# ML estimates for possibly hypothetical materials (not calculations)

Q: What does ML-HSE06, on the structure from r2SCANh give for bismuth aluminum oxide (BiAlO3) (#54)?
A: The optical dielectric constant ε∞ calculated with HSE06 is 4.12.

Task: estimate the ML-r²SCAN result for zinc tantalum antimonide (Zn2TaSb3) (#36).
Answer: optical dielectric constant 15.5

Task: estimate the ML-r²SCAN result for CsCd(NO2)3 (R3).
Answer: optical dielectric constant 2.76

Task: estimate the ML-r²SCAN result for cesium mercury hafnium selenide (CsHgHfSe3) (#11).
Answer: r2SCAN electronic dielectric constant 6.50

Q: What does ML-r2SCAN and r2SCAN+rVV10 give for rubidium zinc bromide (Rb2ZnBr4) (#14)?
A: The optical dielectric constant is 2.80.

Q: What does ML-r²SCAN give for In2SrClF7 (#148)?
A: The optical dielectric constant is 2.37.

Q: What does ML-r²SCAN give for potassium sodium iodide (K2NaI3) (#71)?
A: The optical dielectric constant is 2.89.

Q: What does ML-r2SCAN and r2SCAN+rVV10 give for InGa2Sb3 (Cc)?
A: The optical dielectric constant is 15.6.

Task: estimate the ML-r²SCAN result for PbGeI4 (#123).
Answer: r2SCAN electronic dielectric constant 6.77

Q: What does ML-r2SCAN+U and HSE06 give for barium palladium oxide (Ba2PdO3) (#15)?
A: The optical dielectric constant is 4.71.

Task: estimate the ML-r2SCANh result for barium manganese sulfide (BaMnS3) (#194).
Answer: optical dielectric constant 8.8

Task: estimate the ML-r²SCAN result for copper aluminum zirconium sulfide (CuAlZrS4) (#74).
Answer: r2SCAN electronic dielectric constant 10.1

Q: What does ML-r²SCAN give for NiCdGeO4 (Imma)?
A: The r2SCAN electronic dielectric constant is 4.42.

Task: estimate the ML-HSE result for Au2Sb2SeS3 (#5).
Answer: optical dielectric constant 9.0

Q: What does ML-r²SCAN give for thallium aluminum telluride (TlAl3Te4) (#147)?
A: The r2SCAN electronic dielectric constant is 7.52.

Q: What does ML-HSE give for BaSb2F12 (#34)?
A: The optical dielectric constant is 2.05.